Task: estimate the ML-DFT (r2SCAN) result for amorphous As36Te38Se26 (remark: a learned potential made the glass).
Answer: static dielectric constant 19.4

Q: What does ML-DFT (r2SCAN) give for glassy Se0.53Y0.2S0.18Si0.09 (remark: a learned potential made the glass)?
A: The static dielectric constant is 12.7.

Q: What does ML-DFT (r2SCAN) give for glassy Ba0.81Nb0.19Ox (remark: a learned potential made the glass)?
A: The static dielectric constant is 16.9.

Q: What does ML-DFT (r2SCAN) give for glassy Te0.51Ge0.38S0.11 (remark: a learned potential made the glass)?
A: The static dielectric constant is 24.1.

Q: What does ML-DFT (r2SCAN) give for a-Al0.64Sr0.27La0.05Si0.04O1.28N0.07 (remark: a learned potential made the glass)?
A: The static dielectric constant is 10.3.

Q: What does ML-DFT (r2SCAN) give for glassy Ta0.44Zr0.24Ba0.16Hf0.16O2.06 (remark: a learned potential made the glass)?
A: The static dielectric constant is 18.3.

Q: What does ML-DFT (r2SCAN) give for amorphous Si75Mg25 oxynitride with 44% N (remark: a learned potential made the glass)?
A: The static dielectric constant is 7.6.

Q: What does ML-DFT (r2SCAN) give for a-TiO2-SiO2-SrO-GeO2 (molar ratio 40:33:17:10) (remark: a learned potential made the glass)?
A: The static dielectric constant is 11.6.

Q: What does ML-DFT (r2SCAN) give for glassy Hf0.51Al0.41Nb0.08O1.83 (remark: a learned potential made the glass)?
A: The static dielectric constant is 15.5.

Task: estimate the ML-DFT (r2SCAN) result for glassy Te0.7Ti0.3Ox (remark: a learned potential made the glass).
Answer: static dielectric constant 24.1

Task: estimate the ML-DFT (r2SCAN) result for glassy B0.44Al0.33Si0.23O1.62 (remark: a learned potential made the glass).
Answer: static dielectric constant 4.68

Task: estimate the ML-DFT (r2SCAN) result for glassy Mg0.51Al0.24Si0.2Ti0.05O1.37 (remark: a learned potential made the glass).
Answer: static dielectric constant 8.8

Task: estimate the ML-DFT (r2SCAN) result for amorphous Hf44Al38Zr18 oxynitride with 12% N (remark: a learned potential made the glass).
Answer: static dielectric constant 17.2

Task: estimate the ML-DFT (r2SCAN) result for amorphous W31Ge12Se30S27 (remark: a learned potential made the glass).
Answer: static dielectric constant 12.8

Task: estimate the ML-DFT (r2SCAN) result for amorphous Hf86Si14 oxide (remark: a learned potential made the glass).
Answer: static dielectric constant 16.4

Task: estimate the ML-DFT (r2SCAN) result for amorphous Al67La24Nb9 oxide (remark: a learned potential made the glass).
Answer: static dielectric constant 14.0

Task: estimate the ML-DFT (r2SCAN) result for glassy silicon boron tantalum oxynitride (Si0.67B0.18Ta0.15O0.911N0.716) (remark: a learned potential made the glass).
Answer: static dielectric constant 7.24

Q: What does ML-DFT (r2SCAN) give for glassy Se0.73S0.17As0.1 (remark: a learned potential made the glass)?
A: The static dielectric constant is 7.9.

Q: What does ML-DFT (r2SCAN) give for glassy silicon calcium boron oxynitride (Si0.5Ca0.29B0.21O1.051N0.369) (remark: a learned potential made the glass)?
A: The static dielectric constant is 7.8.

Task: estimate the ML-DFT (r2SCAN) result for amorphous Ti51Ca49 oxynitride with 33% N (remark: a learned potential made the glass).
Answer: static dielectric constant 19.6

Task: estimate the ML-DFT (r2SCAN) result for amorphous Si64Se26S10 (remark: a learned potential made the glass).
Answer: static dielectric constant 9.7

Task: estimate the ML-DFT (r2SCAN) result for amorphous In53Al21W15Zn11 oxide (remark: a learned potential made the glass).
Answer: static dielectric constant 14.7

Task: estimate the ML-DFT (r2SCAN) result for amorphous In73Sn17Zn10 oxide (remark: a learned potential made the glass).
Answer: static dielectric constant 15.9

Task: estimate the ML-DFT (r2SCAN) result for amorphous Te60S40 (remark: a learned potential made the glass).
Answer: static dielectric constant 26.2

Task: estimate the ML-DFT (r2SCAN) result for glassy Al0.71La0.25Sc0.04Ox (remark: a learned potential made the glass).
Answer: static dielectric constant 13.2

Q: What does ML-DFT (r2SCAN) give for amorphous Hf71Zn21Te8 oxide (remark: a learned potential made the glass)?
A: The static dielectric constant is 18.5.

Task: estimate the ML-DFT (r2SCAN) result for glassy Ta0.59Si0.21Ti0.2O2.29 (remark: a learned potential made the glass).
Answer: static dielectric constant 15.1

Task: estimate the ML-DFT (r2SCAN) result for glassy Si0.67Ge0.33Ox (remark: a learned potential made the glass).
Answer: static dielectric constant 4.31

Task: estimate the ML-DFT (r2SCAN) result for glassy silicon strontium oxynitride (Si0.89Sr0.11O0.467N0.949) (remark: a learned potential made the glass).
Answer: static dielectric constant 8.3

Task: estimate the ML-DFT (r2SCAN) result for a-Bi2O3-SiO2-TiO2 (molar ratio 32.5:45:22.5) (remark: a learned potential made the glass).
Answer: static dielectric constant 17.8

Task: estimate the ML-DFT (r2SCAN) result for amorphous Fe88Ge12 oxide (remark: a learned potential made the glass).
Answer: static dielectric constant 13.9

Task: estimate the ML-DFT (r2SCAN) result for amorphous Ga61Sn39 oxide (remark: a learned potential made the glass).
Answer: static dielectric constant 13.0